Estimated by a model fitted to DFT

P-62m Pd2Ge(10-10) on Fm-3m CdO(100) by surrogate r2SCAN+rVV10 (remark: this method failed a lab check: work of separation) => work of separation 1.76 J/m^2
Y3Ge5(010)/NbO(100) stack by surrogate r2SCAN+rVV10 => work of separation 2.51 J/m^2
Pm-3m VIr3(110) on Pm-3m TmMg(100) by surrogate r2SCAN+rVV10 => work of separation 4.91 J/m^2
hexagonal La(0001)/CdCl2(0001) stack by surrogate r2SCAN+rVV10 (remark: this method failed a lab check: work of separation) => work of separation 0.85 J/m^2
Ag(001) on an Al-terminated γ-LiAlO2-structured LiAlO2(101) substrate by surrogate r2SCAN+rVV10 (remark: this method failed a lab check: a work of adhesion's change between two substrates) => work of separation 0.89 J/m^2
Y2C(0001)/Sn(110) stack by surrogate r2SCAN+rVV10 => work of separation 2.38 J/m^2
Si(111)/RbLaO2(0001) stack by surrogate r2SCAN+rVV10 => work of separation 0.5 J/m^2
Sb(0001) on a rock salt-structured LiF(001) substrate by surrogate r2SCAN+rVV10 (remark: this method failed a lab check: a work of adhesion's change between two substrates) => work of separation 0.24 J/m^2
CuAu3(111)/K2SO4(100) stack by surrogate r2SCAN+rVV10 (remark: this method failed a lab check: work of separation) => work of separation 0.3 J/m^2
BiFeO3(11-20)/NdRhO3(100) stack by surrogate r2SCAN+rVV10 => work of separation 3.01 J/m^2
MnAs(10-10)/Cs2O(10-14) stack by surrogate r2SCAN+rVV10 (remark: this method failed a lab check: work of separation) => work of separation 0.55 J/m^2
WC(10-10)/V8N(100) stack by surrogate r2SCAN+rVV10 => work of separation 6.93 J/m^2
Ta3Al2C(100)/CaMoO4(001) stack by surrogate r2SCAN+rVV10 (remark: this method failed a lab check: work of separation) => work of separation 1.67 J/m^2
RbF(100)/Rb2S3(110) stack by surrogate r2SCAN+rVV10 => work of separation 0.21 J/m^2
NdTe(100)/Ti3B4(001) stack by surrogate r2SCAN+rVV10 => work of separation 1.65 J/m^2
TbMg(100)/Nb3Pt(110) stack by surrogate r2SCAN+rVV10 => work of separation 3.59 J/m^2
Pmmn Cu3Al(021) on Pnma Ni3B(010) by surrogate r2SCAN+rVV10 => work of separation 4.69 J/m^2
I4/mcm CuAl2(211) on Pm-3m CsPbCl3(100) by surrogate r2SCAN+rVV10 (remark: this method failed a lab check: work of separation) => work of separation 0.64 J/m^2
I4/mcm Cr5B3(101) on Pmc21 AlInN2(100) [wurtzite (11-20)] by surrogate r2SCAN+rVV10 (remark: this method failed a lab check: work of separation) => work of separation 3.19 J/m^2
TiGe2(010)/Cu(110) stack by surrogate r2SCAN+rVV10 => work of separation 2.57 J/m^2
Sb(0001) on BaO(001) (rock salt structure) by surrogate r2SCAN+rVV10 (remark: this method failed a lab check: a work of adhesion's change between two substrates) => work of separation 0.37 J/m^2
Cs2Se3(010)/ZnAs2(100) stack by surrogate r2SCAN+rVV10 => work of separation 0.45 J/m^2
ZrMo2(100)/YRh2(100) stack by surrogate r2SCAN+rVV10 => work of separation 5.5 J/m^2
F-43m VFeSb(110) on Cmcm BaPdS2(110) by surrogate r2SCAN+rVV10 => work of separation 1.25 J/m^2
LaN(100)/trigonal GeO2(01-11) stack by surrogate r2SCAN+rVV10 => work of separation 2.14 J/m^2
Co2MnSi(111)/SmSI(0001) stack by surrogate r2SCAN+rVV10 (remark: this method failed a lab check: work of separation) => work of separation 0.57 J/m^2
Ti2InN(10-10)/TiH2(112) stack by surrogate r2SCAN+rVV10 => work of separation 1.4 J/m^2
δ-NbN(100)/PaN(100) stack by surrogate r2SCAN+rVV10 => work of separation 2.11 J/m^2
P-6m2 TaN(10-10) on Fd-3m Ti2C(110) by surrogate r2SCAN+rVV10 => work of separation 3.14 J/m^2
Ama2 Sr2GeSe4(010) on Pnma Sr3GeO(100) by surrogate r2SCAN+rVV10 => work of separation 1.47 J/m^2
Au(111) on a fluorite-structured CeO2(111) substrate by surrogate r2SCAN+rVV10 (remark: this method failed a lab check: a work of adhesion's change between two substrates) => work of separation 0.67 J/m^2
KI(100)/CuBSe2(101) stack by surrogate r2SCAN+rVV10 => work of separation 0.42 J/m^2